# Estimates from a network trained on simulations for known or invented materials (not calculations)

| crystal | symmetry | system | method | remark | result |
|---|---|---|---|---|---|
| InNi2Zr2Sb | I-42d, #122 | (100) face | ML-RPBE | - | RPBE adsorption energy of H -0.66 eV |
| Cs2MgGeTe4 | C2 | (110) surface | ML-r2SCAN+rVV10 | - | surface energy 0.21 J/m2 |
| Mg2ZnO3 | Cmc21 | - | ML-r²SCAN | without LO-TO splitting | ω_max(Γ) 577 cm^-1 |
| hafnium trisulfide (HfS3) | P2_1/m, #11 | Br on the S site | ML-HSE06 | further charges may be stable | trap level E_t − E_v (+1/0) 1.91 eV |
| largely disordered Zr3Pt on top of a-HfO2 | - | - | ML-r²SCAN | a learned potential made the glass; this method failed a lab check | eWF 3.56 eV |
| BePa2LiSr4P7 | P-3m1, #164 | (0001) face | ML-r2SCAN+rVV10 | - | surface energy 0.59 J/m2 |
| Ag6SiO8S | I4_1/amd, #141 | B interstitial | an ML model of the study of a defect (r2SCAN, against HSE06's band edges) | further charges may be stable | ΔE_f of the defect at midgap under optimal growth conditions for its formation 5.56 eV |
| Si0.68La0.32O1.29N0.36 glass | - | - | ML-r²SCAN | a learned potential made the glass | estimated band gap including tail states 3.49 eV |
| Sr2Se | P-3m1, #164 | - | ML-r2SCAN+rVV10 | - | K_0 20.4 GPa |
| PbMn2O5 | Pmmn | (101) surface, from the bulk band edges | ML-HSE06 | - | ionization potential (IP) 6.01 eV |
| silver indium sulfide (AgInS2) | I-42d, #122 | Ag diffusing interstitially, ion charge: 1, path: the easiest | ML-HSE06 on a learned potential's paths | - | E_m 0.06 eV |
| SrLaGa4 | F-43m | (110) surface | ML-r²SCAN | - | WF 3.51 eV |